Surrogate-model predictions

polar orthorhombic HfO2 [#29], substitutional lutetium impurity at the hafnium site complexed with a substitutional scandium impurity at the hafnium site by ML-HSE06 (remark: shallow levels aren't counted) → (0/+1) CTL above the VBM 0.53 eV
theta-Al2O3 [C2/m], N on O's site next to Sn on Al's site by ML-predicted HSE06 (remark: shallow levels aren't counted) → (+1/+2) CTL above the VBM 0.49 eV